Compound  Symmetry  System  Theory  Remark  Result
Co2Si on a Si(111) substrate  -  -  ML-r2SCAN  -  areal energy density of the interface 0.48 J/m²
amorphous Sb57Sc24Al19 oxide  -  -  ML-r2SCAN  a learned potential made the glass  formation energy E_f -2.41 eV/atom
B3InPb6S12  C2/m, #12  -  ML-r2SCAN  without LO-TO splitting  ω_max(Γ) 833 cm^-1
Al16O23  P-3m1  -  ML-r2SCAN  -  optical dielectric constant calculated with r2SCAN 2.99
CdK2S2SeSnTe  P-1, #2  neutral Cd vacancy, Cd-rich regime  ML-r2SCAN+rVV10  -  defect formation energy 2.58 eV
VMo5Si2 (vanadium molybdenum silicide)  P-4m2, #115  -  ML-r2SCAN  -  predicted energy band gap 0.00 eV
As4GeSiZn2  I-4, #82  -  ML-r2SCAN+rVV10  -  predicted energy band gap 1.02 eV
CoPd2H2  Pmm2  -  ML-r2SCAN  -  predicted energy band gap 0.00 eV
LaInSn3Se5 (lanthanum indium tin selenide)  R3m, #160  (11-26)-oriented surface, from the bulk band edges  ML-HSE06  -  valence band maximum below the vacuum level 4.08 eV
glassy Sc0.75Sr0.25O1.38  -  -  ML-HSE06  a learned potential made the glass  predicted energy gap including band tails 4.84 eV
intermetallic Ga7Au (111) surface  Fm-3m, #225  -  ML-r2SCAN  -  F adsorption energy (r2SCAN) -0.68 eV
glassy Te0.38Sb0.35Ge0.27  -  -  an ML model of a learned potential  -  density 5.78 g cm⁻³
amorphous La53Lu47 oxynitride with 13% N  -  -  ML-r2SCAN with HSE06's shift  a learned potential made the glass; this method failed a lab check  predicted Tauc gap energy E_T 3.43 eV
intermetallic Mg32Rh16ZnSn15  Fmm2, #42  -  ML-r2SCAN  -  predicted energy band gap 0.00 eV
P-6m2 MoP(10-11) on P41212 Ti5Si4(100), fit 3  -  -  ML-r2SCAN+rVV10  this method failed a lab check  interface separation energy 3.89 J/m²
Sc3In on a Si(100) substrate  -  -  ML-r2SCAN with HSE06 band edges  this method failed a lab check  electron injection barrier 0.11 eV
amorphous Al38Si38Ti24 oxynitride with 23% N  -  -  ML-r2SCAN with HSE06's shift  a learned potential made the glass; this method failed a lab check  predicted Tauc gap energy E_T 3.79 eV
HN3Zr2  C2/m, #12  -  ML-r2SCAN  -  predicted energy band gap 1.92 eV
K2AgSb (potassium silver antimonide)  Cmcm, #63  -  ML-r2SCAN  -  K_0 18.7 GPa
ZrW2(110) on an InGaP2(100) [zincblende (110)] substrate  -  -  ML-r2SCAN+rVV10  this method failed a lab check  interface separation energy 3.55 J/m²
MoSb2O6  Fmm2  -  ML-r2SCAN+U and HSE06  -  low-frequency dielectric constant 23.8
Sr2CdPtO6 (strontium cadmium platinum oxide)  R-3, #148  -  ML-r2SCAN  without LO-TO splitting  ω_max(Γ) 674 cm^-1
amorphous SiO2/HfO2 interface modified by an oxide layer of 75 at.% Ti and 25 at.% Tl on a cation basis  -  -  ML-r2SCAN  a learned potential made the glass; this method failed a lab check; the HfO2 is largely crystalline  Vth change -0.349 V
Ga3N3OZn  P1, #1  H interstitial  ML-r2SCAN with HSE06 band edges  further charges may be stable  charge-state transition level (+/0) referenced to the VBM 2.60 eV